Machine-learning estimates for materials that may not exist (not first-principles results)

With ML-r²SCAN, we obtain for yttrium dissolved at low concentration in Ni a heat of solution from its element of 0.74 eV.